Estimated by a model fitted to DFT

We ran surrogate r2SCAN on Ba migration by the vacancy mechanism in SiC (space group P63mc) (4H, on C's site, paired with a vacancy of C, charge 0) and found that its migration barrier is 4.66 eV.
When Sb in interstitial configuration carrying total charge +1 in ZrO2 (monoclinic) is calculated with estimated r2SCAN, the migration enthalpy is 2.3 eV.
When the interstitial W atom carrying total charge +2 in C (space group Fd-3m) (diamond-cubic) is calculated with surrogate HSE06, the diffusion barrier is 3.21 eV.